# Estimates from a network trained on simulations

| compound | symmetry | functional | result |
|---|---|---|---|
| Lu1 Ru2 Si2 | P4/nmm | ML-r2SCAN meta-GGA | states at Fermi level 0.562 per eV per atom |
| Ag7 Ni12 Rh4 | C2/m | ML-r2SCAN meta-GGA | density 10.3 g/cm³ |
| BiGeC$_2$NH$_8$S$_4$ | P2$_1$ | ML-r2SCAN+rVV10 | volume 13.5 Å³ per atom |
| CaLa2TiBi4 | P2/m | ML-r2SCAN+rVV10 | interband ε2 (0.5 eV) 15.6 |